{"formula": "BaSrPI", "sg": "R3m", "case": "I vacancy", "xc": "ML-DFT-HSE06", "remark": "further charges may be stable", "charge-state transition level (0/+) referenced to the VBM [eV]": 1.72}
{"formula": "Ba4MgSi2N6", "sg": "No. 70", "case": "C_N defect", "xc": "ML-r2SCAN with HSE06 band edges", "remark": "further charges may be stable", "charge-state transition level (0/+) referenced to the VBM [eV]": 0.26}
{"formula": "CaMoO4", "sg": "No. 88", "case": "Co_Mo defect", "xc": "ML-DD-RSH-CAM", "remark": "further charges may be stable", "charge-state transition level (0/+) referenced to the VBM [eV]": 1.56}
{"formula": "Cd5TeS4", "sg": "I-4m2", "case": "interstitial Li", "xc": "ML-DFT-HSE06", "remark": "further charges may be stable", "charge-state transition level (0/+) referenced to the VBM [eV]": 1.37}